Machine-learning estimates for known or invented materials (not simulated directly)

ML-DFT (r2SCAN) run on AlGaAs2(110) contacted by HfB2 finished: interface energy = 1.8 J/m²
ML-DFT (r2SCAN) run on GaAs(110) contacted by Pd3Pb finished: interface energy = 0.4 J/m²
ML-DFT (r2SCAN) run on In2AsP(001) contacted by ScPd finished: interface energy = -0.2 J/m²
ML-DFT (r2SCAN) run on Ge(100) contacted by TaNi2 finished: interface energy = 0.9 J/m²
ML-DFT (r2SCAN) run on PtTe2 on Ge(111) finished: interface energy = 0.4 J/m²
ML-DFT (r2SCAN) run on β-Ga2O3(001) contacted by CrB finished: interface energy = 2.7 J/m²
ML-DFT (r2SCAN) run on InP(110) contacted by YAg finished: interface energy = -1.7 J/m²
ML-DFT (r2SCAN) run on InGaP2(110) contacted by Cd finished: interface energy = 0.5 J/m²
ML-DFT (r2SCAN) run on Ge(100) contacted by Tl finished: interface energy = 0.7 J/m²
ML-DFT (r2SCAN) run on BeTe(001) contacted by La2Ni3 finished: interface energy = -1.2 J/m²
ML-DFT (r2SCAN) run on Si(100) contacted by TaPd2, with Li segregation finished: interface energy = 0.0 J/m²
ML-DFT (r2SCAN) run on c-BN(001) contacted by VP finished: interface energy = 4.1 J/m²
ML-DFT (r2SCAN) run on AlN(0001) contacted by VNi2Ga finished: interface energy = 2.2 J/m²
ML-DFT (r2SCAN) run on ZnO(0001) contacted by NbCrN finished: interface energy = -2.6 J/m²
ML-DFT (r2SCAN) run on Cd2SeTe(001) contacted by CuAl2 finished: interface energy = 0.7 J/m²
ML-DFT (r2SCAN) run on β-Ga2O3(-201) contacted by NiGe finished: interface energy = 1.5 J/m²
ML-DFT (r2SCAN) run on BAs(001) contacted by V2C finished: interface energy = 1.7 J/m²
ML-DFT (r2SCAN) run on 6H-SiC(000-1) contacted by NbRh3 finished: interface energy = 0.8 J/m²
ML-DFT (r2SCAN) run on Hf2Ni on CdTe(110) finished: interface energy = 0.4 J/m²
ML-DFT (r2SCAN) run on Nb6C5 on ZnS(001) finished: interface energy = 0.7 J/m²
ML-DFT (r2SCAN) run on SiGe(110) contacted by Zr2Pd finished: interface energy = -0.4 J/m²
ML-DFT (r2SCAN) run on BAs(110) contacted by HfH2 finished: interface energy = 1.1 J/m²
ML-DFT (r2SCAN) run on InP(110) contacted by Cu finished: interface energy = 1.0 J/m²
ML-DFT (r2SCAN) run on 6H-SiC(0001) contacted by ZrC finished: interface energy = 1.9 J/m²
ML-DFT (r2SCAN) run on 4H-SiC(0001) contacted by YCu2 finished: interface energy = 1.2 J/m²
ML-DFT (r2SCAN) run on InAs(100) contacted by HfN finished: interface energy = 1.1 J/m²
ML-DFT (r2SCAN) run on CoIn2 on Ge(111) finished: interface energy = 0.5 J/m²
ML-DFT (r2SCAN) run on CdS(000-1) contacted by TaC finished: interface energy = 0.2 J/m²
ML-DFT (r2SCAN) run on TaC on InAlP2(110) finished: interface energy = 1.1 J/m²
ML-DFT (r2SCAN) run on Ga2AsP(001) contacted by Ni3Si finished: interface energy = 1.2 J/m²
ML-DFT (r2SCAN) run on diamond(111) contacted by Hf2Pd finished: interface energy = 2.4 J/m²
ML-DFT (r2SCAN) run on InGaAs2(110) contacted by ScNi2Ga finished: interface energy = 0.1 J/m²